crystal; functional; remark; static dielectric constant
a-Sn-In-Zn-O (cation ratio Sn:In:Zn = 40:39:21); ML-r2SCAN meta-GGA; a learned potential made the glass; 15.4
amorphous Fe60Sb27Si13 oxide; ML-r2SCAN meta-GGA; a learned potential made the glass; 12.3
a-CaSnHfInOx (Ca:Sn:Hf:In = 31:30:26:13); ML-r2SCAN meta-GGA; a learned potential made the glass; 15.4
amorphous Al47Ni44Ca9 oxide; ML-r2SCAN meta-GGA; a learned potential made the glass; 10.2
a-BiBaOx (Bi:Ba = 52:48); ML-r2SCAN meta-GGA; a learned potential made the glass; 16.5
a-TaZrHfOx (Ta:Zr:Hf = 73:19:8); ML-r2SCAN meta-GGA; a learned potential made the glass; 19.5
amorphous Y69Lu31 oxide; ML-r2SCAN meta-GGA; a learned potential made the glass; 17.3
a-SnTaHfInOx (Sn:Ta:Hf:In = 62:16:14:8); ML-r2SCAN meta-GGA; a learned potential made the glass; 15.9
a-SiBPOx (Si:B:P = 60:24:16); ML-r2SCAN meta-GGA; a learned potential made the glass; 3.85
amorphous In54Bi28B18 oxide; ML-r2SCAN meta-GGA; a learned potential made the glass; 18.2
a-TaTeSe (atomic ratio Ta:Te:Se = 20:50:30); ML-r2SCAN meta-GGA; a learned potential made the glass; 22.0
a-TiGeHfNbOx (Ti:Ge:Hf:Nb = 39:23:20:18); ML-r2SCAN meta-GGA; a learned potential made the glass; 18.1
amorphous In70As30 oxide; ML-r2SCAN meta-GGA; a learned potential made the glass; 14.1
a-SnInGaGeOx (Sn:In:Ga:Ge = 30:31:23:16); ML-r2SCAN meta-GGA; a learned potential made the glass; 13.5
a-Ge–Si–Te–Se (11 at.% Ge, 5 at.% Si, 75 at.% Te and 9 at.% Se); ML-r2SCAN meta-GGA; a learned potential made the glass; 25.0
amorphous Si43Li41B16 oxide; ML-r2SCAN meta-GGA; a learned potential made the glass; 5.61
a-Ge–Te–Se (19 at.% Ge, 68 at.% Te and 13 at.% Se); ML-r2SCAN meta-GGA; a learned potential made the glass; 24.7
amorphous aluminum yttrium oxide (Al0.93Y0.07O1.5); ML-r2SCAN meta-GGA; a learned potential made the glass; 9.2
a-TaTiOx (Ta:Ti = 65:35); ML-r2SCAN meta-GGA; a learned potential made the glass; 22.1
amorphous Si55Zn27Na11Hf7 oxide; ML-r2SCAN meta-GGA; a learned potential made the glass; 6.95
amorphous Sb19As25Se43S13; ML-r2SCAN meta-GGA; a learned potential made the glass; 16.8
a-Si-Ta-Ca-O-N (cation ratio Si:Ta:Ca = 67:16:17, N/(N+O) = 0.29); ML-r2SCAN meta-GGA; a learned potential made the glass; 8.7
amorphous Hf80Si20 oxynitride with 35% N; ML-r2SCAN meta-GGA; a learned potential made the glass; 19.2
a-BiTiAlHfOx (Bi:Ti:Al:Hf = 64:27:5:4); ML-r2SCAN meta-GGA; a learned potential made the glass; 27.1